Output of a DFT surrogate (not calculations):

ML-r2SCAN with HSE06's shift predicts that amorphous Si₀.₆₇La₀.₂₈Y₀.₀₅O₀.₅₉₇N₀.₈₂₅ (remark: a learned potential made the glass; this method failed a lab check) has a predicted Tauc gap of 4.2 eV.